## SiAg4Sn2Te7 (P-4m2)
ML-rev-vdW-DF2 results
E_form: -0.01 eV/atom

## amorphous Ge16As3Se54Nb27
ML-r2SCAN with HSE06's shift results
remark: a learned potential made the glass; this method failed a lab check
estimated optical band gap (Tauc): 1.67 eV

## SSeSi2Te2 (1 1 -2) surface (C2)
ML-r2SCAN+rVV10 results
E_surf: 0.51 J/m^2

## YAg(110) [Pm-3m] on top of As2O5(100) [P212121]
ML-r2SCAN+rVV10 with HSE06 band edges results
remark: this method failed a lab check
n-type barrier height: 0.01 eV

## tantalum silicon tellurium oxide glass (Ta0.5Si0.34Te0.16O2.25)
ML-r2SCAN+rVV10 results
remark: a learned potential made the glass
gravimetric density: 5.46 g/cm3

## HfO2 with a crystalline Pt3Rh overlayer
ML-DFT (r2SCAN) results
remark: a learned potential made the glass
ideal work of separation with unrelaxed surfaces: 1.34 J/m^2

## Au(111) on Li2O(110) (antifluorite structure)
ML-r2SCAN+rVV10 with HSE06 band edges results
n-type barrier height: 4.33 eV

## MgSiO3 (P-3m1), N on O's site
ML-hybrid DFT (HSE06) results
remark: further charges may be stable
ε(0/−1) − Ev: 2.83 eV

## VTc(110) [Pm-3m] on a TiCoSb(110) [F-43m] substrate
ML-r2SCAN+rVV10 results
remark: this method failed a lab check
ideal work of separation: 4.41 J/m^2

## Ca2P2O7 (P42/ncm)
ML-r2SCAN+rVV10 results
bulk modulus K: 97 GPa

## SiO2 with a Zn3Cr overlayer
ML-DFT (r2SCAN) results
remark: a learned potential made the glass; this method failed a lab check
eWF: 3.98 eV

## ZrO2 with a crystalline Tc3Ta overlayer
ML-DFT (r2SCAN) results
remark: a learned potential made the glass; this method failed a lab check
eWF: 4.04 eV

## BaMg5As4 (P-3m1), S on As's site
ML-r2SCAN with HSE06 band edges results
remark: further charges may be stable
ε(+1/0) − Ev: 1.38 eV

## Ca10InLaN3Si2 (C222)
ML-r2SCAN+rVV10 results
estimated band gap: 0.00 eV

## CoV2O6·2H2O (Pnma)
ML-r2SCAN+U and HSE06 results
high-frequency dielectric constant: 3.64

## GdK3O8P2 (P21/m)
ML-hybrid DFT (HSE06) results
high-frequency dielectric constant: 2.61

## Y3O4 (Cmmm)
ML-r2SCAN+rVV10 results
estimated band gap: 0.00 eV

## Nb2Si (Pnma), Si and Nb on each other's sites, charge: 0
ML-DFT (r2SCAN) results
energy cost of swapping two nearby atoms: 4.23 eV

## Pr2O2S(0001) [P-3m1]/AgAlTe2(101) [I-42d]
ML-r2SCAN+rVV10 with HSE06 band edges results
remark: 4f levels left out
valence band offset ΔEv (positive if lower in AgAlTe2): -1.38 eV

## amorphous Ge80Sn15Zr5 oxide
ML-DFT (r2SCAN) results
remark: a learned potential made the glass
static k value: 7.39

## AlCu2SiSr (Imm2)
ML-DFT (r2SCAN) results
estimated band gap: 0.00 eV

## P2Se3SiY6 (P-1)
ML-DFT (r2SCAN) results
bulk modulus K: 79 GPa

## K2LaTe4U (P2/m)
ML-r2SCAN+rVV10 results
shear modulus: 17.3 GPa

## BeSe3Si (P42/mnm), temperature: 300
ML-r2SCAN+rVV10 results
lattice contribution to the thermal conductivity at 300 K (directional average, single isotope per element, r2SCAN + BTE): 10.1 W/m·K